Properties predicted by machine learning for possibly hypothetical materials.

Y3Ni deposited on amorphous Al2O3 by ML-DFT (r2SCAN) (remark: a learned potential made the glass; this method failed a lab check) → effective gate work function φ_m,eff 3.39 eV